Estimates for ideal, clean interfaces

According to ML-predicted r²SCAN+rVV10, HgIn(11-20) with an AuSn4(010) overlayer has a work of separation (WoS) of 0.95 J m-2.
At the ML-predicted r²SCAN+rVV10 level, magnesium germanium nitride (010) with a ScAl3N4(010) [wurtzite (11-20)] overlayer shows a work of separation (WoS) of 4.27 J m-2.
According to ML-predicted r²SCAN+rVV10, tetragonal molybdenum dioxide (101) with a V6Si5(010) overlayer has a work of separation (WoS) of 2.72 J m-2.
At the ML-predicted r²SCAN+rVV10 level, germanium(111) with a Co2AlSi2(0001) overlayer (remark: this method failed a lab check: work of separation) shows a work of separation (WoS) of 2.23 J m-2.
According to ML-predicted r²SCAN+rVV10, MnIr(110) with a copper(111) overlayer has a work of separation (WoS) of 3.7 J m-2.
At the ML-predicted r²SCAN+rVV10 level, LaMg(100) with a Pd7Se2(001) overlayer shows a work of separation (WoS) of 4.48 J m-2.
According to ML-predicted r²SCAN+rVV10, gallium antimonide (110) with a cubic lanthanum aluminate (110) overlayer has a work of separation (WoS) of 0.55 J m-2.
According to ML-predicted r²SCAN+rVV10, Pm-3m Pd3Sn(100) on P63/mmc AgAlO2(10-10) (remark: this method failed a lab check: work of separation) has a work of separation (WoS) of 1.26 J m-2.
According to ML-predicted r²SCAN+rVV10, yttrium scandate (001) with a boron phosphide (110) overlayer has a work of separation (WoS) of 2.14 J m-2.
At the ML-predicted r²SCAN+rVV10 level, RuAl(110) on TaSi2(0001) (C40 structure) (remark: this method has passed no lab check, and failed one on pairs that react) shows an interfacial cleavage energy of 4.86 J m-2.
According to ML-predicted r²SCAN+rVV10, Fm-3m LaBi(100) on P21/c Ba3P14(010) (remark: this method failed a lab check: work of separation) has a work of separation (WoS) of 0.54 J m-2.
At the ML-predicted r²SCAN+rVV10 level, ScAuSn(100) with a CuAu3(100) overlayer (remark: this method failed a lab check: work of separation) shows a work of separation (WoS) of 2.64 J m-2.
At the ML-predicted r²SCAN+rVV10 level, ZrNi3(10-11) with a scandium monosulfide (100) overlayer shows a work of separation (WoS) of 2.53 J m-2.
According to ML-predicted r²SCAN+rVV10, Ca2PI(0001) with an YGa2(0001) overlayer (remark: this method failed a lab check: work of separation) has a work of separation (WoS) of 0.87 J m-2.
At the ML-predicted r²SCAN+rVV10 level, AlInN2(110) [wurtzite (10-10)] with an InGaN2(110) [wurtzite (10-10)] overlayer shows a work of separation (WoS) of 3.83 J m-2.
According to ML-predicted r²SCAN+rVV10, rhombohedral germanium telluride (11-20) with a tin(110) overlayer (remark: this method failed a lab check: work of separation) has a work of separation (WoS) of 0.7 J m-2.
According to ML-predicted r²SCAN+rVV10, tungsten disulfide (0001) with a hafnium carbide (100) overlayer (remark: this method failed a lab check: work of separation) has a work of separation (WoS) of 0.53 J m-2.
According to ML-predicted r²SCAN+rVV10, boron suboxide (01-12) with a titanium aluminum carbide 312 (0001) overlayer (remark: this method failed a lab check: work of separation) has a work of separation (WoS) of 4.44 J m-2.
According to ML-predicted r²SCAN+rVV10, the strontium(001)–lanthanum hexaboride (111) interface (remark: this method has passed no lab check, and failed one on pairs that react) has an interfacial cleavage energy of 1.28 J m-2.
At the ML-predicted r²SCAN+rVV10 level, platinum silicide (100) with an Ag3Sn(100) overlayer shows a work of separation (WoS) of 2.21 J m-2.
At the ML-predicted r²SCAN+rVV10 level, potassium uranate (001) with a vanadium monoboride (010) overlayer (remark: this method failed a lab check: work of separation) shows a work of separation (WoS) of 1.34 J m-2.
At the ML-predicted r²SCAN+rVV10 level, cubic zinc sulfide (110) with a TaIr3(100) overlayer (remark: this method failed a lab check: work of separation) shows a work of separation (WoS) of 2.36 J m-2.
According to ML-predicted r²SCAN+rVV10, silver(110) with a TmTl(111) overlayer has a work of separation (WoS) of 1.99 J m-2.
According to ML-predicted r²SCAN+rVV10, YCuS2(100) with a copper(110) overlayer (remark: this method failed a lab check: work of separation) has a work of separation (WoS) of 1.15 J m-2.